Estimated by a model fitted to DFT

Crystal; Functional; Remark; W_sep [J/m^2]
Fm-3m K2Te(110) on Fd-3m CoCr2O4(110); ML-predicted r2SCAN+rVV10; -; 1.1
calcium(110) on a lanthanum rhodate (110) substrate; ML-predicted r2SCAN+rVV10; this method failed a lab check: work of separation; 3.8
diplatinum silicide (112) on a strontium fluoride (110) substrate; ML-predicted r2SCAN+rVV10; this method failed a lab check: work of separation; 0.7
aluminum arsenide (111)B on a cadmium diarsenide (100) substrate; ML-predicted r2SCAN+rVV10; -; 1.2
F-43m InAs(110) on Fd-3m Lu2Sn2O7(110); ML-predicted r2SCAN+rVV10; -; 0.7
NaInS2(10-14) on a CsHgF3(110) substrate; ML-predicted r2SCAN+rVV10; -; 0.8
tungsten diselenide (0001) on a zirconium disulfide (0001) substrate; ML-predicted r2SCAN+rVV10; -; 0.3
TaMoN(001) on a Cr5B3(112) substrate; ML-predicted r2SCAN+rVV10; -; 3.2
zinc hexafluorostannate (01-12) on a SrCaGe(001) substrate; ML-predicted r2SCAN+rVV10; -; 1.7
YGa2(0001) on a rhombohedral molybdenum disulfide (0001) substrate; ML-predicted r2SCAN+rVV10; this method failed a lab check: work of separation; 1.7
La2BiO2(103) on a niobium(100) substrate; ML-predicted r2SCAN+rVV10; -; 2.2
AuZn(110) on an AuSn4(010) substrate; ML-predicted r2SCAN+rVV10; -; 1.2
boron suboxide (10-11) on a magnesium telluride (10-10) substrate; ML-predicted r2SCAN+rVV10; -; 1.6
CaTi2O4(001) on a sodium bromide (100) substrate; ML-predicted r2SCAN+rVV10; this method failed a lab check: work of separation; 0.6
Mn5Ge3(10-10) on a BaZrN2(001) substrate; ML-predicted r2SCAN+rVV10; this method failed a lab check: work of separation; 0.9
tantalum digermanide (10-10) on a Ca3BiN(110) substrate; ML-predicted r2SCAN+rVV10; this method failed a lab check: work of separation; 2.4